Rough figures, taken from calculations and perturbed at random.

Note that the approximate r²SCAN metastable (+/0) donor level above the valence band for the silicon–germanium complex (SiAl–GeAl) in α-Al₂O₃ is about 4.17 eV.
Q: What is the approximate HSE06 Eb for Fermi energy at the conduction band edge (positive if bound) for the hafnium–hafnium complex (HfIn–HfIn) in bixbyite In₂O₃ (Ia3̄)? A: -0.3 eV.
Note that the approximate HSE06 metastable (0/-) acceptor level below the conduction band for the nitrogen–gallium complex (NO–GaGe) in argutite (GeO₂) is about 2.82 eV.
For a vacancy of O next to a vacancy of O in rutile GeO2 (P42/mnm), the (+/0) donor level above the valence band at the approximate PBE0 level of theory is about 2.99 eV.
Within the approximate HSE06 approximation, the (-/2-) double acceptor level below the conduction band for the sodium–sodium complex (NaZn–NaZn) in wurtzite ZnO (P6₃mc) takes the value 1.33 eV.
For the VBO (Si − Si₀.₅Ge₀.₅) for the junction between Si and Si₁₋ₓGeₓ (x = 0.5), (001) orientation, at the in-plane lattice constant of Si₀.₅Ge₀.₅, the approximate HSE06+SOC value is -0.06 eV.
The VBO (Bi₂Te₂S − HfS₃) for a bilayer with HfS₃ on top of Bi₂Te₂S (remark: this method failed a lab check: barrier for holes), according to approximate r²SCAN+rVV10 with HSE06 band edges, is 0.9 eV.
Based on approximate r²SCAN (VASP, on a learned potential's structure, cutoff ev: 450, mesh ang: 32, semicore: True), the segregation energy per point defect for a Σ9(221) boundary in molybdenum with sulfur segregated to interstitial site 1 is estimated at about -2.8 eV.
